{"formula": "CsPb3As3", "sg": "Pnma", "xc": "ML-r2SCAN+rVV10", "elastic shear modulus [GPa]": 11.9}
{"formula": "La₃Ni₂P₄ (lanthanum nickel phosphide)", "sg": "C2/m", "xc": "ML-r²SCAN", "elastic shear modulus [GPa]": 58}
{"formula": "Mn₄CoIrSi₂ (manganese cobalt iridium silicide)", "sg": "P4̄m2", "xc": "ML-r²SCAN", "elastic shear modulus [GPa]": 79}
{"formula": "AlZn2SnMo2W2", "sg": "P-6m2", "xc": "ML-r²SCAN", "elastic shear modulus [GPa]": 81}
{"formula": "Y8Mn4ZnNi3Ge18", "sg": "P-4m2", "xc": "ML-r²SCAN", "elastic shear modulus [GPa]": 50}
{"formula": "intermetallic Ba₂Pt₃", "sg": "Cmce", "xc": "ML-r2SCAN+rVV10", "elastic shear modulus [GPa]": 27.1}
{"formula": "Sn₃Mg₂Te₆ (tin magnesium telluride)", "sg": "R3̄m", "xc": "ML-r2SCAN+rVV10", "elastic shear modulus [GPa]": 14.3}
{"formula": "intermetallic V₂Rh₃In", "sg": "P4/mmm", "xc": "ML-r²SCAN", "elastic shear modulus [GPa]": 88}